ML-DFT-r2SCAN predicts that Fe7MnY7SrGe4 in Cmmm has an electrical resistivity at 300 K of 111 micro-ohm cm.
ML-DFT-r2SCAN predicts that Sc2CoAl3 in P63/mmc has an electrical resistivity at 300 K of 44.7 micro-ohm cm.
ML-PBEsol+SOC predicts that CaYbS2 in R-3m has an electrical resistivity at 300 K of 26.5 micro-ohm cm.
ML-DFT-r2SCAN predicts that AgTbSb2 in P4/nmm has an electrical resistivity at 300 K of 21.6 micro-ohm cm.